ML-r²SCAN+rVV10 predicts that Ba2YAgAsBr5 in R-3m has a predicted band gap of 1.6 eV.